Estimates from a network trained on simulations for real and hypothetical materials (not first-principles results):

[ML-r2SCAN+rVV10] amorphous Si70B16P14 oxide (remark: a learned potential made the glass): mass density ρ_m = 2.20 g/cm³
[an ML model of a learned potential] melt-quenched amorphous Al14.6Mg9.9Y8.7Ta6.3O60.6: ρ_mass = 4.74 g/cm³